Surrogate-model predictions

wurtzite AlN, In on Al's site next to interstitial Cr by surrogate HSE06 -> binding energy in the neutral charge state 0.24 eV
Hf0.5Zr0.5O2 in hafnia's polar orthorhombic form, with Hf and Zr in alternate (001) planes, substitutional Mg on the Zr sublattice paired with Zn substituting for Hf by ML-HSE06 -> reaction energy gain for Mg_Zr(-2) + Zn_Hf(-2) → Mg_Zr–Zn_Hf(-4) -0.44 eV
zinc-blende ZnTe, single Ge atom replacing Zn and substitutional P on the Zn site on neighbouring sites by ML-estimated HSE06 -> binding energy of the pair in charge state +1 0.3 eV
2H-MoS2 in P63/mmc, complex of Ge on the Mo site and an extra, interstitial H atom by ML-estimated HSE06 -> binding energy (positive if they attract) (Ge_Mo(-1) + H_i(+1) → Ge_Mo–H_i(0)) 0.89 eV
wurtzite GaN, nearest-neighbor pair of an extra, interstitial N atom and Ca on the Ga site by ML-predicted HSE06 -> Fermi-level-dependent binding energy at mid-gap 0.91 eV
wurtzite BeO in P63mc, substitutional F on the O site directly beside Nb on the Be sublattice by ML-HSE06 -> energy gain upon F_O(+1) + Nb_Be(+1) → F_O–Nb_Be(+2) -0.37 eV
rutile SnO2 in P42/mnm, 1NN complex of one Cu atom in an interstitial position with the Fe-on-Sn substitution by surrogate HSE06 -> equilibrium binding energy at the conduction band's bottom 0.51 eV
baddeleyite (ZrO2), Fe_i defect with a single F atom replacing O as its nearest neighbour by surrogate HSE06 -> pair binding energy (F_O(+1) + Fe_i(+2) → F_O–Fe_i(+3)) -0.36 eV
α-quartz SiO2, nearest-neighbor pair of an Y_Si substitution and Ga in place of one Si atom by ML-HSE06 -> reaction energy gain for Ga_Si(-1) + Y_Si(-1) → Ga_Si–Y_Si(-2) -1.15 eV
β-Ga2O3 in C2/m, substitutional Fe on the Ga site paired with La substituting for Ga at nearest-neighbour distance by ML-estimated HSE06 -> pair binding energy at total charge -1 0.16 eV
SiGe, ordered as zinc blende (the real alloy is random), Ta_Ge-Ge_i complex by estimated HSE06 -> pair binding energy (Ta_Ge(+1) + Ge_i(0) → Ta_Ge–Ge_i(+1)) 0.63 eV
HfO2 in Pca21, Br in place of one O atom next to the Hf vacancy by ML-predicted HSE06 -> binding energy (attraction positive) for Br_O(+1) + v_Hf(-4) → Br_O–v_Hf(-3) 2.77 eV
zircon-type ZrSiO₄, interstitial vanadium atom complexed with tin on the silicon site by surrogate HSE06 -> binding energy of the complex (positive means attraction) for neutral pair from neutral constituents 0.77 eV
4H-SiC, Sb on the C sublattice with substitutional Bi on the Si site as its nearest neighbour by ML-HSE06 -> complex binding energy for total charge +2 -0.68 eV
bixbyite In2O3, complex of iron on the indium site and a Ti_In substitution by estimated HSE06 -> binding energy of the pair in charge state 0 0.47 eV
anatase (TiO2), substitutional Zr on the Ti sublattice next to a C atom at an interstitial site by estimated HSE06 -> binding energy of the +4 complex 0.04 eV
α-Al2O3, C interstitial and a single Mg atom replacing Al side by side by ML-predicted HSE06 -> binding energy of the pair in charge state -2 -0.14 eV
cubic BN, Cl on N's site next to Na on B's site by ML-HSE06 -> binding energy in the neutral charge state 10.17 eV
hexagonal La2O3, copper substituting for lanthanum next to a nitrogen atom occupying an oxygen site by ML-HSE06 -> binding energy (Fermi level at mid-gap) 0.14 eV
periclase (MgO), In at a site normally held by Mg adjacent to interstitial F by estimated HSE06 -> neutral complex dissociation energy 5.46 eV
InGaZnO4 in P2/m, Fe_Ga-V_In pair, an ordered alloy by estimated HSE06 -> binding energy at E_F = the conduction band's bottom -0.24 eV
silicon, single C interstitial adjacent to one Cu atom in an interstitial position by estimated HSE06 -> binding energy of the complex formed via C_i(-1) + Cu_i(+1) → C_i–Cu_i(0) 1.38 eV
diamond-cubic Ge in Fd-3m, Cu on Ge's site next to Si on Ge's site by estimated HSE06 -> binding energy (positive if they attract) (Cu_Ge(-1) + Si_Ge(0) → Cu_Ge–Si_Ge(-1)) -0.01 eV
zinc-blende AlAs, Fe_Al-Ti_Al complex by surrogate HSE06 -> complex binding energy for total charge 0 0.47 eV
fluorite CeO2, nearest-neighbor pair of nitrogen substituting for oxygen and indium replacing a cerium atom by estimated HSE06 -> binding energy (positive if they attract) (In_Ce(-1) + N_O(+3) → In_Ce–N_O(+2)) 1.59 eV
Si2N2O in Cmc21, one Mg atom in place of a host Si atom immediately neighbouring a vacancy left by a missing O atom by ML-predicted HSE06 -> stabilization energy of the pair in Mg_Si(-1) + v_O(0) → Mg_Si–v_O(-1) 2.32 eV
zinc-blende InP, Te on P's site next to a vacancy of P by ML-HSE06 -> complex binding energy for total charge 0 0.65 eV
zinc-blende ZnSe in F-43m, complex of Ga in place of one Zn atom and a Hf_Zn substitution by ML-predicted HSE06 -> neutral-state association energy 0.33 eV
rhombohedral LaAlO3, Hf replacing an Al atom next to a Zn atom occupying a La site by ML-estimated HSE06 -> reaction energy gain for Hf_Al(+1) + Zn_La(0) → Hf_Al–Zn_La(+1) 0.39 eV
2H-WSe2, Mn_W substitutional defect paired with the Li-on-W substitution at nearest-neighbour distance by ML-predicted HSE06 -> binding energy (attraction positive) for Li_W(-1) + Mn_W(0) → Li_W–Mn_W(-1) 1.05 eV
quartz-type GeO2, S on O's site next to Sn on Ge's site by estimated HSE06 -> reaction energy gain for S_O(+2) + Sn_Ge(+1) → S_O–Sn_Ge(+3) 0.81 eV
tungstenite (WS2) in P63/mmc, Se_S substitution next to an extra, interstitial fluorine atom by estimated HSE06 -> binding energy of the neutral pair -0.06 eV